Estimated by a model fitted to DFT

Fd-3m Co3O4(100) on Cmc21 SrBi2Ta2O9(100) by estimated r2SCAN+rVV10 → work of separation (WoS) 2.23 J m-2
Bi2Ir2O7 (110) on PrHg (110) by estimated r2SCAN+rVV10 → work of separation (WoS) 3.65 J m-2
OsSb2 (101) on MoSe2 (0001) by estimated r2SCAN+rVV10 → work of separation (WoS) 0.44 J m-2
LaPt2 (100) on PrCd (110) by estimated r2SCAN+rVV10 → work of separation (WoS) 2.47 J m-2
LaNi2 (100) on TiGa3 (001) by estimated r2SCAN+rVV10 → work of separation (WoS) 3.15 J m-2
CoSi2 (110) on TbAs (100) by estimated r2SCAN+rVV10 → work of separation (WoS) 1.64 J m-2
I4/mcm Hf2Si(211) on I4/mcm Fe2B(101) by estimated r2SCAN+rVV10 → work of separation (WoS) 4.05 J m-2
Pm-3m FeRh(100) on I-4 Cu2ZnSnS4(100) by estimated r2SCAN+rVV10 (remark: this method failed a lab check: work of separation) → work of separation (WoS) 2.51 J m-2
FeAl6 (001) on Nb3Te (111) by estimated r2SCAN+rVV10 → work of separation (WoS) 3.85 J m-2
Ni (001) coating on Sn-terminated Zr2SnC (0001) by estimated r2SCAN+rVV10 (remark: this method has passed no lab check, and failed one on pairs that react) → interfacial cleavage energy 3.73 J m-2
WN (10-10) on SrAgP (10-10) by estimated r2SCAN+rVV10 (remark: this method failed a lab check: work of separation) → work of separation (WoS) 0.71 J m-2
ZnSe (110) on ScVO4 (101) by estimated r2SCAN+rVV10 → work of separation (WoS) 0.47 J m-2
Cu3Al (100) on Li2PdO2 (011) by estimated r2SCAN+rVV10 (remark: this method failed a lab check: work of separation) → work of separation (WoS) 1.08 J m-2
P212121 BaSiO3(001) on R-3 La4Ti3O12(01-12) by estimated r2SCAN+rVV10 → work of separation (WoS) 1.17 J m-2
P6/mmm YGa2(11-20) on Fm-3m PbS(111) by estimated r2SCAN+rVV10 (remark: this method failed a lab check: work of separation) → work of separation (WoS) 1.12 J m-2
Cr5B3 (001) on ScAs (100) by estimated r2SCAN+rVV10 → work of separation (WoS) 3.76 J m-2
Cmcm TaB(111) on Ibam V6Si5(011) by estimated r2SCAN+rVV10 → work of separation (WoS) 3.95 J m-2
Fm-3m NiSi2(110) on P63/mmc LiO(11-20) by estimated r2SCAN+rVV10 (remark: this method failed a lab check: work of separation) → work of separation (WoS) 1.05 J m-2
SrCN2 (11-20) on MgGeP2 (101) by estimated r2SCAN+rVV10 → work of separation (WoS) 1.18 J m-2
TaS2 (0001) on Bi2OS2 (001) by estimated r2SCAN+rVV10 (remark: this method failed a lab check: work of separation) → work of separation (WoS) 0.42 J m-2
ZrH2 (101) on WB (112) by estimated r2SCAN+rVV10 → work of separation (WoS) 2.86 J m-2
C2/m Hf2Te(100) on Fm-3m Cs2TeCl6(110) by estimated r2SCAN+rVV10 (remark: this method failed a lab check: work of separation) → work of separation (WoS) 1.08 J m-2
Pm-3m Po(100) on R-3m CuCrO2(11-20) by estimated r2SCAN+rVV10 (remark: this method failed a lab check: work of separation) → work of separation (WoS) 0.88 J m-2
Nb2C (100) on NaN3 (11-20) by estimated r2SCAN+rVV10 (remark: this method failed a lab check: work of separation) → work of separation (WoS) 1.14 J m-2